Approximate values from a learned model (not simulated directly).

formula; space group; functional; phonon cut-off frequency ν_max [1/cm]
Ba7TiO2(O2)7; Cm; ML-r²SCAN; 978
ZnZrSe3; C2/m; ML-r²SCAN; 271
Na6SeS2O12; I-42m; ML-r²SCAN; 1175
NbBrO4; P2/c; ML-r²SCAN+U; 918
ZnCd3Te4; P-43m; ML-r²SCAN+rVV10; 180
LiAsO3; R-3; ML-r²SCAN; 772
La12YLu3Bi4N20; I4; ML-r²SCAN; 611
Ba2PBr; R-3m; ML-r²SCAN+rVV10; 258
Sr3V2O8; C2; ML-r²SCAN; 930
Gd5Ru2O12; C2/m; ML-r²SCAN; 737
perovskite NaMnF3; -; ML-r²SCAN+U; 505
Mo3Ag2N; P4_132; ML-r²SCAN; 578
Ba2LaSbO6; Fm-3m; ML-r²SCAN; 752
HoIrP2; Immm; ML-r²SCAN; 443
Yb2Y3Sb2PIr; I4_1md; ML-r²SCAN; 282
KCu2Te2; I4/mmm; ML-r²SCAN; 192
LaAgIn; Imm2; ML-r²SCAN; 154
Li6TaNbTe8; P-4m2; ML-r²SCAN+rVV10; 364
CuZn; Pmma; ML-r²SCAN; 229
AcLa2Ta3O12; Cmcm; ML-r²SCAN; 901
KGe2GaO6; C2/c; ML-r²SCAN; 933
Tl4O2(CO2); P-3m1; ML-r²SCAN+U; 1556
Na2InSbS4; R-3m; ML-r²SCAN; 302
Na6Tl3InGa2Se12; I-4; ML-r²SCAN+rVV10; 255
Cs10Zn4O9; P4_2/nmc; ML-r²SCAN; 589
La2Pd2O7; Fd-3m; ML-r²SCAN+U; 627
BaTi4(AsO4)6; R-3; ML-r²SCAN; 1010
K2NaAlH2F4; I4/mmm; ML-r²SCAN+rVV10; 1532
Na2CaSiO4; P21/c; ML-r²SCAN; 1030
Ba5Co2Sb6; Pbam; ML-r²SCAN+rVV10; 209
AgGaPdO4; P2_1/m; ML-r²SCAN+U; 660
K3ZnNi2F9; P4/mmm; ML-r²SCAN+U; 553